# Predictions of a model fitted to DFT

C8H10N2O4 in P-1 / ML-r2SCAN+rVV10 / effective mass of a hole (m*_h): 6.2 m0
MgSrBaSi2O7 in No. 8 / ML-r2SCAN / effective mass of a hole (m*_h): 5.3 m0
SmNaSi3Ge3P2 in No. 14 / ML-r2SCAN / effective mass of a hole (m*_h): 0.51 m0
Cs3BS3 in R-3c / ML-r2SCAN / effective mass of a hole (m*_h): 5.8 m0
MnAgI3 in No. 5 / ML-r2SCAN+U+rVV10 / effective mass of a hole (m*_h): 1.51 m0
ScCuCaTe2Se in No. 63 / ML-r2SCAN+rVV10 / effective mass of a hole (m*_h): 0.45 m0
BaSr2(PO4)2 in R-3m / ML-r2SCAN / effective mass of a hole (m*_h): 3.8 m0
Cr4Se3O3 in No. 146 / ML-r2SCAN / effective mass of a hole (m*_h): 1.40 m0
NpRbH2Cl8 in No. 35 / ML-r2SCAN+rVV10 / effective mass of a hole (m*_h): 15.5 m0
C5H4MnN2O5 in P21 / ML-r2SCAN+rVV10 / effective mass of a hole (m*_h): 21.5 m0
Zr2Pt2SnGe in Pc / ML-r2SCAN / effective mass of a hole (m*_h): 1.00 m0
In2GeSe2 in No. 164 / ML-r2SCAN+rVV10 / effective mass of a hole (m*_h): 0.40 m0